ML-r2SCAN gives AgSrAs in Pnma a ΔEf of -0.88 eV atom⁻¹.
ML-r2SCAN gives Ca4Al6PoO12 in I-43m a valence-band hole effective mass of 13.4 m₀.
ML-r2SCAN predicts that La₅Zn₂Sn in I4/mcm has a ΔEf of -0.44 eV atom⁻¹.
ML-r²SCAN+rVV10 gives Pb(001) on IrO₂(110) (rutile type) (remark: this method failed a lab check) a W_sep of 1.96 J/m².
ML-GW (G0W0 from r²SCAN) gives CaMg(AsS4)F in C2/c an estimated electronic band gap of 3.97 eV.
ML-r2SCAN predicts that glassy Y-Si-Ti-O-N (cation ratio Y:Si:Ti = 52:42:6, N/(N+O) = 0.35) (remark: a learned potential made the glass) has an estimated E_gap (incl. tail states) of 2.76 eV.
ML-r2SCAN predicts that the (0001) surface of SrLuIr₆Ga₂B₂ in P6/mmm has a workfunction of 3.41 eV.
ML-r2SCAN gives Zn₃WO₅ in P-62c an average electron effective mass of 0.63 m₀.